ML-r²SCAN+rVV10 predicts that KCd2InTe4 (potassium cadmium indium telluride) (space group I-42m, no. 121) has a Young's modulus of 27.0 GPa.